A fitted model's guesses for possibly hypothetical materials

MgSnS3 (Pnma), (101) surface, from the bulk band edges
functional: ML-HSE
ionization potential (IP): 6.73 eV

Y$_2$S$_3$ (yttrium sulfide) (#62), (101) facet, from the bulk band edges
functional: ML-r²SCAN+rVV10
ionization potential (IP): 5.82 eV

KMgBr3 (P63/mmc), (10-10) surface, from the bulk band edges
functional: ML-r²SCAN+rVV10
ionization potential (IP): 6.27 eV

BeGa$_4$S$_7$ (beryllium gallium sulfide) (#44), (011) facet, from the bulk band edges
functional: ML-r²SCAN+rVV10
ionization potential (IP): 6.49 eV

C$_{14}$H$_{16}$IrN$_6$In$_2$ (#36), (111) facet, from the bulk band edges
functional: ML-HSE
ionization potential (IP): 5.95 eV

Ge$_2$MoO$_6$ (#136), (210) facet, from the bulk band edges
functional: ML-HSE
ionization potential (IP): 6.45 eV

P$_2$S$_3$ (#14), (010) facet, from the bulk band edges
functional: ML-r²SCAN+rVV10
ionization potential (IP): 6.18 eV

Cd$_7$ZnNHTe$_8$ (#1), (001) facet, from the bulk band edges
functional: ML-HSE
ionization potential (IP): 5.57 eV

Tl$_3$VO$_5$ (thallium vanadium oxide) (#129), (100) facet, from the bulk band edges
functional: ML-HSE
ionization potential (IP): 6.00 eV

C$_{14}$H$_{16}$O$_4$Se (#15), (10$\bar{1}$) facet, from the bulk band edges
functional: ML-r²SCAN+rVV10
ionization potential (IP): 5.60 eV

LiH$_2$PO$_3$ (#33), (210) facet, from the bulk band edges
functional: ML-HSE
ionization potential (IP): 8.63 eV

NaNbO$_2$(SeO$_4$)·3H$_2$O (#4), (001) facet, from the bulk band edges
functional: ML-r²SCAN
ionization potential (IP): 7.87 eV